{"formula": "monoclinic ordered Mg0.6Hg0.4GeAs2", "sg": "P2_1", "xc": "ML-r2SCAN", "isotope-pure κ_ph at T = 300 K, averaged over directions (BTE, r2SCAN) [W/(m K)]": 2.25}
{"formula": "amorphous Si85Ti15 oxynitride with 30% N", "xc": "an ML model of a learned potential", "mass density [g/cm³]": 2.66}
{"formula": "non-crystalline P7Se14S79 (at.%)", "xc": "ML-r²SCAN+rVV10", "remark": "a learned potential made the glass", "ΔE_form [eV atom⁻¹]": 0.03}
{"formula": "orthorhombic BaTb2O4", "sg": "Pnma", "xc": "ML-r2SCAN", "static dielectric constant ε_0": 18.6}